Estimates, from a fitted model

Columns: ML-estimated average volume per atom [Å³]; ML-estimated thermal conductivity k [W/(m K)]
RbIn₃H₆Se₂O₁₄ 11.96 2.01
I₃N₂ 31.8 1.54
CaO8V2Zn2 13.08 1.82
RbNaZnO₂ 15.88 2.18
ZnSb₄Cl₂O₆ 18.17 1.13
KCl₀.₉₂Gd₀.₀₈ 32.8 1.92
Na₀.₀₆Li₀.₉₄BiPd₂O₄ 12.95 3.25
K₄MoN₂O₁₀ 15.69 1.03
CCe2Cl 22.4 7.6
Ba₂FeMn₂Cl₂O₆ [Pnnm] 16.48 1.74
Ba₂GdCu₃Pb₂O₈ 15.17 1.78
SmP₂BrO₄ 16.53 2.02
N₂CoTb 12.35 15.7
TiAlTe [R3̄m] 21.7 7.6
Yb10S14O [I41/acd] 21.9 1.67
NaCaFe₂F₉ [P2₁/c] 13.16 2.25
NaSe₂Sn 25.2 1.53
Sr₂GaRuO₆ 12.15 3.09
MnAsH₄Fe₂O₄ 10.82 2.58
KGaH₆O₂F₆ 10.34 1.44
KAs₄F₁₃ [I4̄] 16.02 0.94
TaSe 18.90 11.0
Rb₄HgAs₂ 41.5 0.89
Cu₂Se₅ 21.5 5.4
K0.3Na0.45MnO2 11.79 2.64
GaC₂S₂SeCl₅ 25.9 1.06
YbAs₃ 21.1 5.6
Sr₅NbB₃S₁₂ 22.8 1.03
BaPb(PO₄)₂ 14.12 2.43
SrLa₂Ga₂O₇ [I4/mmm] 13.01 2.78
Zn0.77Fe0.23S 19.84 4.92
Ba₃Ta₂Be₀.₉Ni₀.₁Se₉ 27.2 0.52